Values estimated by a neural network for possibly hypothetical materials (not first-principles results).

Formula  Space group  Theory  Result
strontium rhodium bismuth arsenide Sr2Rh4BiAs3  No. 115  ML-r2SCAN  unscreened plasma energy of free electrons 3.65 eV
Sr2Mg5Si8O22F2  C2/m  ML-r2SCAN  r2SCAN gap without the coupling 5.78 eV
Y3Si3Zn8  No. 71  ML-r2SCAN  bulk over shear modulus 1.63
Sr2Ge3Zn4Al  No. 115  ML-r2SCAN  interband ε2 (1.25 eV) 11.7